Task: estimate the ML-hybrid DFT (HSE06) result for B$_{6}$Ba$_{2}$O$_{12}$Zn (space group R$\bar{3}$).
Answer: electronic permittivity 2.78

Task: estimate the ML-DFT (r2SCAN) result for LiMnO$_{4}$Rh (space group P4/nmm).
Answer: electronic permittivity 7.35